A machine-learned model estimated all of the following values to approximate the stated functional; they are not calculations or measurements. Some random noise has been added.

The ML-HSE06 prediction for the pair binding strength (energy by which the neutral pair lies below its separate neutral constituents) of an interstitial Mn atom immediately neighbouring the Li_Si substitutional defect in SiGe is 2.0 eV.
Property: defect-pair binding energy (all species neutral, positive for attraction); system: an extra Au atom between lattice sites adjacent to the Ru-on-Si substitution in silicon; ML-HSE06 value: 2.3 eV.
Within the ML-HSE06 approximation, the binding energy (energy released when two neutral defects form a neutral pair) for the nearest-neighbour configuration of the Zr-on-Ge substitution and the Br_Ge substitutional defect in SiGe takes the value 1.4 eV.
Method: ML-HSE06; property: defect-pair binding energy (all species neutral, positive for attraction); structure: a pair of adjacent defects in Ge (Fd-3m) comprising Ba at a site normally held by Ge and interstitial Cu; value: 2.0 eV.
Next is Al at an interstitial site held at the Si3V complex in germanium, where ML-HSE06 puts the attachment energy (one extra neutral interstitial joining a neutral cluster, positive if bound) at 5.99 eV.
ML-HSE06 predicts the cluster binding energy (isolated neutral vacancy and dopants minus the neutral cluster) for a cluster of one Te and one Al substituted next to a vacancy in silicon to be about 4.4 eV.
Evaluating the defect-defect binding energy for interstitial Fe and Ti on a host lattice site on neighbouring sites in Si (remark: all defects neutral) with ML-HSE06 gives about 1.6 eV.
For B occupying one Ge site as a nearest neighbour of one Al atom in an interstitial position in SiGe, ordered as zinc blende (the real alloy is random), ML-HSE06 gives the complex binding energy (sum of the two neutral formation energies minus that of the neutral pair) as 1.70 eV.
We report the ML-HSE06 neutral binding energy (referenced to the two isolated neutral defects, positive if pairing is favoured) for the Ru_i defect and As occupying one Si site side by side in SiGe as 0.61 eV.
Using ML-HSE06, we find that the binding energy (drop in energy from two distant neutral defects to one neutral pair) for one Sr atom in place of a host Si atom immediately neighbouring the Ti_Si substitutional defect in silicon is 2.94 eV.
The table lists the ML-HSE06 defect-defect binding energy for the first-neighbour pair formed by one Cl atom in an interstitial position and substitutional Ge in silicon (remark: all defects neutral) as about 0.1 eV.
Entry for Fe substituting for Ge and Sr on a host lattice site in adjacent positions in the Ge (Fd-3m) lattice: ML-HSE06 neutral-state binding energy = 1.73 eV.
Within ML-HSE06, the pair dissociation energy (energy needed to split the neutral pair into isolated neutral defects) for a single Zn interstitial and the Zn_i defect in adjacent positions in the Si (Fd-3m) lattice comes to 1.00 eV.
If you need the neutral-pair binding energy (positive when the pair is more stable than its separate neutral parts) for a complex of F at a site normally held by Ge and Mo at an interstitial site at nearest-neighbour separation in germanium, ML-HSE06 gives 2.53 eV.
For the capture energy (drop in energy on adding one neutral interstitial to the neutral cluster) of a monovacancy with three Bi substituted in its first shell in Si after capturing interstitial Mo, ML-HSE06 yields 1.2 eV.
